Estimated by a model fitted to DFT

ML-estimated r2SCAN+rVV10 run on tetragonal TaNi2(110) deposited on tetragonal indium(110) finished: work of separation = 2.56 J/m²
ML-estimated r2SCAN+rVV10 run on cubic Sr3SnO(110) deposited on cubic lutetium oxide (110) (remark: this method failed a lab check: work of separation) finished: work of separation = 1.18 J/m²
ML-estimated r2SCAN+rVV10 run on cubic Nb3Au(111) deposited on hexagonal LaGa2(0001) finished: work of separation = 3.93 J/m²
ML-estimated r2SCAN+rVV10 run on P-6m2 NbN(10-10) on Cmcm CaTi2O4(010) finished: work of separation = 2.36 J/m²
ML-estimated r2SCAN+rVV10 run on hexagonal Hf5Si3(10-10) deposited on cubic MgPd(110) finished: work of separation = 3.22 J/m²
ML-estimated r2SCAN+rVV10 run on C2/c BiVO4(010) on Fm-3m RbI(110) finished: work of separation = 0.34 J/m²
ML-estimated r2SCAN+rVV10 run on cerium(111)/lanthanum scandate (010) stack (remark: this method failed a lab check: a work of adhesion's change between two substrates) finished: work of separation = 2 J/m²
ML-estimated r2SCAN+rVV10 run on hexagonal LaGa2(10-12) deposited on cubic TiW(100) [bcc (100)] finished: work of separation = 3.26 J/m²
ML-estimated r2SCAN+rVV10 run on cubic ScPd3(111) deposited on hexagonal molybdenum diselenide (0001) (remark: this method failed a lab check: work of separation) finished: work of separation = 1.35 J/m²
ML-estimated r2SCAN+rVV10 run on cubic lithium(111) deposited on cubic thorium monophosphide (100) finished: work of separation = 1.12 J/m²
ML-estimated r2SCAN+rVV10 run on cubic yttrium hexaboride (110) deposited on hexagonal InGaO3(11-20) (remark: this method failed a lab check: work of separation) finished: work of separation = 2.47 J/m²
ML-estimated r2SCAN+rVV10 run on orthorhombic chromium tetraboride (101) deposited on hexagonal LaZn5(10-10) finished: work of separation = 2.73 J/m²
ML-estimated r2SCAN+rVV10 run on P6/mmm BaAg5(10-10) on Fm-3m Pb(100) finished: work of separation = 1.25 J/m²
ML-estimated r2SCAN+rVV10 run on orthorhombic ruthenium diantimonide (110) deposited on rhombohedral LaCuO2(01-12) finished: work of separation = 0.59 J/m²
ML-estimated r2SCAN+rVV10 run on orthorhombic Nb2B3(111) deposited on cubic sodium(110) finished: work of separation = 1.32 J/m²
ML-estimated r2SCAN+rVV10 run on monoclinic tantalum triselenide (001) deposited on tetragonal zirconium silicon sulfide (001) finished: work of separation = 0.32 J/m²
ML-estimated r2SCAN+rVV10 run on Pm-3n Mo3Ga(111) on Imma Ca3GeO(011) (remark: this method failed a lab check: work of separation) finished: work of separation = 2.79 J/m²
ML-estimated r2SCAN+rVV10 run on hexagonal tungsten carbide (11-20) deposited on orthorhombic distrontium silicide (001) (remark: this method failed a lab check: work of separation) finished: work of separation = 2.22 J/m²
ML-estimated r2SCAN+rVV10 run on monoclinic CuAl(11-2) deposited on orthorhombic FeAl6(100) finished: work of separation = 2.73 J/m²
ML-estimated r2SCAN+rVV10 run on hexagonal titanium(10-10) deposited on triclinic HZO(110) [baddeleyite (110)] (remark: this method failed a lab check: work of separation) finished: work of separation = 2.77 J/m²
ML-estimated r2SCAN+rVV10 run on tetragonal tantalum dioxide (110) deposited on rhombohedral lithium cobalt oxide (10-14) (remark: this method failed a lab check: work of separation) finished: work of separation = 1.35 J/m²
ML-estimated r2SCAN+rVV10 run on hexagonal zirconium monotelluride (11-20) deposited on hexagonal molybdenum diselenide (0001) (remark: this method failed a lab check: work of separation) finished: work of separation = 0.4 J/m²
ML-estimated r2SCAN+rVV10 run on orthorhombic palladium monosilicide (101) deposited on hexagonal ThNi2(0001) finished: work of separation = 3.49 J/m²
ML-estimated r2SCAN+rVV10 run on tetragonal molybdenum dioxide (101) deposited on hexagonal Pt2B(0001) finished: work of separation = 2.49 J/m²